Approximate values from a learned model for known or invented materials (not calculations).

Formula, Theory, Remark, Electron barrier [eV]
film of tantalum disilicide on 4H-SiC(0001), ML-r²SCAN with HSE06 band edges, this method failed a lab check, 1.5
film of CuGa2 on aluminum nitride (0001), ML-r²SCAN with HSE06 band edges, this method failed a lab check, 2.5
film of scandium phosphide on F-terminated diamond(100), ML-r²SCAN with HSE06 band edges, this method failed a lab check, 0.9
film of dimolybdenum nitride on aluminum nitride (10-10), ML-r²SCAN with HSE06 band edges, this method failed a lab check, 3.0
film of titanium carbide on β-Ga2O3(001), ML-r²SCAN with HSE06 band edges, this method failed a lab check, -0.1
Pd3Pb on ZnO(000-1), ML-r²SCAN with HSE06 band edges, this method failed a lab check, 0.7
film of BePd on zinc oxide (000-1), ML-r²SCAN with HSE06 band edges, this method failed a lab check, 0.3
film of TaIr on indium arsenide (110), ML-r²SCAN with HSE06 band edges, this method failed a lab check, -0.5
"HfNi2Ga on Si(110), with segregated As", ML-r²SCAN with HSE06 band edges, this method failed a lab check, 0.3
Y on 4H-SiC(0001), ML-r²SCAN with HSE06 band edges, this method failed a lab check, 1.1
film of yttrium monotelluride on H-terminated diamond(110), ML-r²SCAN with HSE06 band edges, this method failed a lab check, 4.7
film of indium bismuthide on β-Ga2O3(-201), ML-r²SCAN with HSE06 band edges, this method failed a lab check, 0.6
film of yttrium antimonide on Ga2AsSb(110), ML-r²SCAN with HSE06 band edges, this method failed a lab check, 0.2
film of titanium silicon carbide on c-BN(001), ML-r²SCAN with HSE06 band edges, this method failed a lab check, 2.3
film of MoRh3 on zinc telluride (001), ML-r²SCAN with HSE06 band edges, this method failed a lab check, 1.6
Ti3Pt on O-terminated diamond(001), ML-r²SCAN with HSE06 band edges, this method failed a lab check, 2.9